Estimated by a model fitted to DFT

With ML-r²SCAN+rVV10, we obtain for a film of Al (100) [Fm-3m] on MnPd (101) [P4/mmm] an interface separation energy of 3.3 J/m².
Calculations on a film of LaPb3 (100) [Pm-3m] on Mg (0001) [P63/mmc] with ML-r²SCAN+rVV10 yield an interface separation energy of 1.2 J/m².
Calculations on a film of MgGeAs2 (001) [I-42d] on SnF4 (001) [I4/mmm] with ML-r²SCAN+rVV10 yield an interface separation energy of 0.7 J/m².
With ML-r²SCAN+rVV10, we obtain for Fd-3m LiGa(110) on F-43m HoNiSb(110) (remark: this method failed a lab check: work of separation) an interface separation energy of 2 J/m².
Calculations on a film of SrPd5 (11-21) [P6/mmm] on Ru (0001) [P63/mmc] with ML-r²SCAN+rVV10 yield an interface separation energy of 3.5 J/m².
With ML-r²SCAN+rVV10, we obtain for a film of WC (11-20) [P-6m2] on Nb3Au (100) [Pm-3n] an interface separation energy of 5.4 J/m².
Calculations on a film of Ti (0001) [P63/mmc] on Cu2GeTe3 (010) [Imm2] with ML-r²SCAN+rVV10 yield an interface separation energy of 2.4 J/m².
With ML-r²SCAN+rVV10, we obtain for the Re (0001)–Sb2O3 (100) interface (remark: this method failed a lab check: a work of adhesion's change between two substrates) a work of interfacial separation per unit area of 0.7 J/m².
Calculations on a film of Ba3MgNb2O9 (10-12) [P-3m1] on InN (11-20) [P63mc] with ML-r²SCAN+rVV10 yield an interface separation energy of 0.9 J/m².
Calculations on a film of Pd4S (110) [P-421c] on K2PdCl4 (100) [P4/mmm] with ML-r²SCAN+rVV10 (remark: this method failed a lab check: work of separation) yield an interface separation energy of 0.9 J/m².
Calculations on C2/m CoGe(100) on Fm-3m Xe(111) with ML-r²SCAN+rVV10 (remark: this method failed a lab check: work of separation) yield an interface separation energy of 0.3 J/m².
With ML-r²SCAN+rVV10, we obtain for a film of ErMg (110) [Pm-3m] on Ta3AlC2 (0001) [P63/mmc] an interface separation energy of 3.4 J/m².